{"compound": "Y12Ga12Co21Cu7Si4", "space_group": "Pmmm", "method": "ML-r²SCAN", "real part of the relative permittivity at 633 nm": -1.0}
{"compound": "Ca2Cu2Ga", "space_group": "P4/mbm", "method": "ML-r²SCAN", "real part of the relative permittivity at 633 nm": -9.5}
{"compound": "Ni3Rh2Cu", "space_group": "Fddd", "method": "ML-r²SCAN", "real part of the relative permittivity at 633 nm": -17.9}
{"compound": "Na3Hg2YbBi3", "space_group": "Amm2", "method": "ML-r2SCAN+rVV10", "real part of the relative permittivity at 633 nm": 9.2}
{"compound": "TeSF", "space_group": "R-3", "method": "ML-r2SCAN+rVV10", "real part of the relative permittivity at 633 nm": 4.4}
{"compound": "La2Al3Sb", "space_group": "Pmm2", "method": "ML-r²SCAN", "real part of the relative permittivity at 633 nm": 0.0}
{"compound": "Y4Pt2Zn", "space_group": "R-3m", "method": "ML-r²SCAN", "real part of the relative permittivity at 633 nm": -5.0}
{"compound": "Mg5Ta3Co6Ni7", "space_group": "P4/mmm", "method": "ML-r²SCAN", "real part of the relative permittivity at 633 nm": -0.7}
{"compound": "CsCa2VBi2", "space_group": "P-62m", "method": "ML-r2SCAN+rVV10", "real part of the relative permittivity at 633 nm": 9.0}
{"compound": "Mg2Au8Sn", "space_group": "P-4", "method": "ML-r²SCAN", "real part of the relative permittivity at 633 nm": -19.2}
{"compound": "Lu3Pt2C5", "space_group": "I4/mmm", "method": "ML-r²SCAN", "real part of the relative permittivity at 633 nm": 3.2}
{"compound": "ZrNb2Al5", "space_group": "I4/mmm", "method": "ML-r²SCAN", "real part of the relative permittivity at 633 nm": 2.2}
{"compound": "CsTh2Te3", "space_group": "P63/mmc", "method": "ML-r²SCAN", "real part of the relative permittivity at 633 nm": 1.1}
{"compound": "Sn5AsTe4", "space_group": "I4/mmm", "method": "ML-r2SCAN+rVV10", "real part of the relative permittivity at 633 nm": -19.6}
{"compound": "Y7Sc16Ag5Au6", "space_group": "R3m", "method": "ML-r²SCAN", "real part of the relative permittivity at 633 nm": -2.6}
{"compound": "HfTi2Fe", "space_group": "Immm", "method": "ML-r²SCAN", "real part of the relative permittivity at 633 nm": 6.4}